Estimated by a model fitted to DFT

{"compound": "I4/mcm Ba3SiO5(001) on P4/mbm KAlF4(001)", "method": "estimated r²SCAN+rVV10", "work of separation (WoS) [J/m²]": 0.99}
{"compound": "δ-NbN(100)/trigonal HfS2(0001) junction", "method": "estimated r²SCAN+rVV10", "remark": "this method failed a lab check: work of separation", "work of separation (WoS) [J/m²]": 1.22}
{"compound": "cubic PtAl(111)/orthorhombic Ca3SiO(110) junction", "method": "estimated r²SCAN+rVV10", "remark": "this method failed a lab check: work of separation", "work of separation (WoS) [J/m²]": 2.29}
{"compound": "F-43m YNiSb(100) on P-4m2 Ga2AsP(001) [zincblende (100)]", "method": "estimated r²SCAN+rVV10", "work of separation (WoS) [J/m²]": 1.74}